Machine-learning estimates, not calculations

1. NdMg2(110)/TiSi2(010) (Fddd) stack: ML-r2SCAN+rVV10 separation work 2.39 J/m²
2. tetragonal PbTiO3(100)/AlP(110) stack: ML-r2SCAN+rVV10 separation work 1.21 J/m²
3. LaBO3(101)/monoclinic BiVO4(010) stack: ML-r2SCAN+rVV10 separation work 1.01 J/m²
4. C2/c SnNb2O6(100) on Fm-3m PrN(100): ML-r2SCAN+rVV10 separation work 0.75 J/m²
5. AlP(110)/CuAlSe2(103) stack: ML-r2SCAN+rVV10 separation work 0.86 J/m²
6. BiI3(0001)/Sr2NBr(0001) stack: ML-r2SCAN+rVV10 separation work 0.17 J/m²
7. SiTe2(0001)/Mo3Ge(100) stack: ML-r2SCAN+rVV10 separation work 2.6 J/m²
8. ZrS3(001)/MgRh2O4(110) stack: ML-r2SCAN+rVV10 separation work 0.94 J/m²
9. Pm-3m PrCd(110) on P63/mmc Tm(0001): ML-r2SCAN+rVV10 separation work 2.12 J/m²
10. ThNi2(10-11)/HfRu(111) stack: ML-r2SCAN+rVV10 separation work 4.08 J/m²
11. YPt2(110)/Cu2GeS3(010) stack: ML-r2SCAN+rVV10 (remark: this method failed a lab check: work of separation) separation work 2.09 J/m²
12. Er(0001)/Nb3Te(111) stack: ML-r2SCAN+rVV10 separation work 3.04 J/m²
13. cubic CdSe(110)/rhombohedral Ga2O3(0001) stack: ML-r2SCAN+rVV10 separation work 0.71 J/m²
14. P21/m NbSe3(001) on P6/mmm HfB2(10-11): ML-r2SCAN+rVV10 separation work 1.72 J/m²
15. Co2MnGe(100)/NbIr(101) stack: ML-r2SCAN+rVV10 separation work 4.72 J/m²
16. Fd-3m ZrW2(110) on P6/mmm LaCu2(10-11): ML-r2SCAN+rVV10 separation work 3.22 J/m²
17. R-3m PdCoO2(01-15) on Pm-3n Nb3Sn(111): ML-r2SCAN+rVV10 separation work 4.17 J/m²
18. Bi2MoO6(120)/Cu2HgGeS4(103) stack: ML-r2SCAN+rVV10 separation work 0.61 J/m²
19. LiTl(100)/In(101) stack: ML-r2SCAN+rVV10 separation work 1.17 J/m²
20. Ta5B6(010)/ε-GaSe(0001) stack: ML-r2SCAN+rVV10 (remark: this method failed a lab check: work of separation) separation work 0.54 J/m²
21. P42/mnm IrO2(100) on Pm-3m TiIr3(110): ML-r2SCAN+rVV10 separation work 3.71 J/m²
22. NaInSe2(01-12)/SrZnF4(112) stack: ML-r2SCAN+rVV10 separation work 0.79 J/m²
23. TiAl(101) deposited on Ta-terminated tungsten carbide-type TaN(10−11): ML-r2SCAN+rVV10 (remark: this method has passed no lab check, and failed one on pairs that react) ideal work of separation (W_sep) 3.91 J/m²
24. RbLuSe2(0001)/Sr3SiO(100) stack: ML-r2SCAN+rVV10 separation work 0.73 J/m²
25. La(001) on Si-ended Ti3SiC2(0001) (312 MAX structure): ML-r2SCAN+rVV10 (remark: this method has passed no lab check, and failed one on pairs that react) ideal work of separation (W_sep) 3.13 J/m²
26. P-3m1 Ta2C(10-10) on Pm-3n W(100): ML-r2SCAN+rVV10 separation work 6.8 J/m²
27. V2GaC(0001)/CoSi2(110) stack: ML-r2SCAN+rVV10 separation work 4.95 J/m²
28. MoC(10-10)/ScGe2(021) stack: ML-r2SCAN+rVV10 separation work 2.78 J/m²
29. Nb3Se4(10-10)/Nb(100) stack: ML-r2SCAN+rVV10 separation work 2.26 J/m²
30. Si(111)/BaAl2O4(0001) stack: ML-r2SCAN+rVV10 separation work 1.71 J/m²
31. Im-3m W(111) on Pm-3m TbMg(110): ML-r2SCAN+rVV10 separation work 3.17 J/m²
32. FeB(210)/PrOI(001) stack: ML-r2SCAN+rVV10 (remark: this method failed a lab check: work of separation) separation work 0.37 J/m²